## Ge–B–Ti–Bi–O glass (21.3 at.% Ge, 6.6 at.% B, 3.8 at.% Ti, 3.1 at.% Bi and 65 at.% O)
ML-r2SCAN+rVV10 results
remark: a learned potential made the glass
density: 3.9 g/cm³

## Zr–Sr–O glass (20.3 at.% Zr, 19.5 at.% Sr and 60.2 at.% O)
ML-r2SCAN+rVV10 results
remark: a learned potential made the glass
density: 4.8 g/cm³

## La–B–O–N glass (38.3 at.% La, 2.9 at.% B, 52.9 at.% O and 5.9 at.% N)
ML-r2SCAN+rVV10 results
remark: a learned potential made the glass
density: 6.1 g/cm³

## non-crystalline FeAlNi (atomic ratio Fe:Al:Ni = 76:17:7)
ML-r2SCAN meta-GGA results
remark: a learned potential made the glass
density: 6.9 g/cm³